These calculated values have been blurred a little, so none is exact

approximate HSE06 run on HfSiO4 [I41/amd], Ti_Hf substitution beside silicon replacing a hafnium atom finished: energy released by the reaction Si_Hf(0) + Ti_Hf(0) → Si_Hf–Ti_Hf(0) = 0.37 eV
approximate HSE06 run on monoclinic HfO2 [P21/c], complex of C on the O site and a N atom occupying an O site (remark: C_O–N_O(+7) may not be converged; the host may rearrange around C_O(+6); C_O(+6) may not be converged; a level of C_O–N_O may be missing) finished: complex binding energy, C_O(+6) + N_O(+1) → C_O–N_O(+7) = 0.23 eV